These calculated values have been blurred a little, so none is exact.

Next is the Y–H complex (Y_Al–H_i) in α-Al2O3, where approximate hybrid DFT (HSE06) puts the complex binding energy for neutral pair from neutral constituents (energy released on pairing) at 0.4 eV.
For a system consisting of the S–Sn complex (SO–SnGa) in beta-Ga2O3, the approximate DFT (r2SCAN) ΔE relative to the closest pair (lowest found, q = +1, d = 3.53 Å) is -0.4 eV.
Approximate DFT (r2SCAN) puts the band line-up shift (GaAs minus Ge) for an interstitial O atom at the GaAs-on-Ge(001) interface (0.78×10¹⁴ per cm²) (remark: a nearly equal site gives another shift) at about 0.04 eV.
We report the approximate DFT (r2SCAN) band offset shift (Al0.5Ga0.5As − GaAs) for Bi in place of As at the interface of Al0.5Ga0.5As on GaAs(001) (0.78×10¹⁴ per cm²) as about 0.0 eV.
Result for monolayer YOI stacked on monolayer PbFI (remark: this method failed a lab check: barrier for holes), approximate r2SCAN+rVV10 with HSE06 band edges level, VBO (PbFI − YOI): about 0.03 eV.
The ΔE relative to the closest pair (lowest found, q = -3, d = 3.96 Å) obtained with approximate DFT (r2SCAN) for the F–vacancy complex (FO–VZr) in monoclinic ZrO2 (P21/c) (remark: F_O–v_Zr can rearrange into a lower defect) is about 1.00 eV.
Question: For a Σ13(320) Mo grain boundary with S substituted at the tight site, what is the mean segregation energy ΔE_seg per point defect in approximate DFT (r2SCAN)? Answer: about -2.5 eV.
